Surrogate-model predictions (not simulated directly)

Calculations on trigonal Si₃N₄(101̄0)/orthorhombic Ba₂ZnBi₂(011) with ML-r2SCAN+rVV10 with HSE06 band edges yield a valence offset (film less substrate) of -2.8 eV. With ML-r2SCAN, we obtain for the (113) surface of ThAuGa₅ (P4/mmm, No. 123) a work function of 4.0 eV. With ML-HSE06, we obtain for Zr on Sm's site in CsSm(CO3)2 (C2/c) (remark: further charges may be stable; 4f levels left out) a transition level above valence band (+1/0) of 4.3 eV. With ML-r2SCAN+rVV10, we obtain for amorphous Ge20Sb18Se62 (remark: a learned potential made the glass) a Young's modulus of 17 GPa. With ML-r2SCAN, we obtain for Li₅GaTe₄ (P2₁/m, No. 11) a bulk modulus of 22 GPa. Calculations on Rb₂AgVSe₄ (Fddd, No. 70) with ML-r2SCAN yield an estimated band gap of 1.3 eV. With ML-HSE06, we obtain for As₁₃Sb₁₈Se₆₉ glass (at.%) (remark: a learned potential made the glass) an estimated gap without tail states of 1.7 eV. With ML-r2SCAN+U+rVV10, we obtain for the (001) surface of Ti₇RuSi₈O₂₈ (P1, No. 1) a surface energy of 1.1 J/m2. Calculations on SrPtSb₂ (Cmcm, No. 63) with ML-HSE06 yield an estimated band gap of 0.0 eV. Calculations on PbAuSn (Pnma, No. 62) with ML-r2SCAN yield a bulk modulus of 62 GPa. Calculations on the (010) surface of C₁₆H₁₅NOS (P1̄, No. 2) with an ML model of the study of adsorption in HSE06+D4 (starting from r2SCAN's structures) yield an adsorption energy of O by HSE06+D4 of 2.3 eV. Calculations on K₂BZn₂Si₂H₁₀ (C2/c, No. 15) with ML-r2SCAN yield an electronic permittivity by r2SCAN of 3.2. With ML-HSE06, we obtain for a Ni-on-Be substitution (Ni_Be) in ordered BeTe₀.₆Se₀.₄ (I4̄m2, No. 119) (remark: further charges may be stable) a transition level above valence band (0/-1) of 1.4 eV. Calculations on ScAlSnSe₄ (Imma, No. 74) with ML-r2SCAN yield a mean electron effective mass of 0.5 m_e. With ML-r2SCAN with HSE06 band edges, we obtain for Ag on Sr's site in Sr2GeO4 (Fddd) (in the growth that favours it most) (remark: further charges may be stable) a formation energy with Fermi level in mid gap of 1.1 eV. Calculations on amorphous Si48Te39Nb13 oxide with ML-r2SCAN+rVV10 (remark: a learned potential made the glass) yield a density of 3.9 g/cm³. With ML-r2SCAN, we obtain for Nb3Ni on amorphous HfO2 with 4.5 O/nm² between them (remark: a learned potential made the glass) a unrelaxed work of separation of 3.3 J/m². With ML-r2SCAN with hybrid band edges, we obtain for the a-La₀.₈Al₀.₂O₁.₂₉N₀.₁₄/GaN insulator-semiconductor interface (remark: a learned potential made the glass; this method failed a lab check) an electron barrier of 1.5 eV. With ML-r2SCAN, we obtain for Tl₂AsSe (P4/mmm, No. 123) a phonon-limited resistivity at 300 K of 30 μΩ cm. Calculations on PmCuSb (P6₃/mmc, No. 194) with ML-r2SCAN yield a bulk modulus of 81 GPa. Calculations on Mn and Ta on each other's sites in Ta₂Mn (I4/mcm, No. 140) (charge: 0) with ML-r2SCAN yield an energy to exchange two nearby atoms of 1.4 eV. With ML-r2SCAN, we obtain for glassy Co₄₉Fe₃₈B₁₃ (at.%) (remark: a learned potential made the glass; the modulus is about 15% above a fully relaxed glass's) a Young's modulus of 166 GPa. Calculations on amorphous Ge27Ga37Te36 with ML-r2SCAN+rVV10 (remark: a learned potential made the glass) yield a formation energy of -0.1 eV/atom. Calculations on a TiSi₂(010) [Cmcm] contact on tetragonal Na₃PaF₈(001) with ML-r2SCAN+rVV10 with HSE06 band edges (remark: this method failed a lab check) yield an electron barrier of 0.6 eV.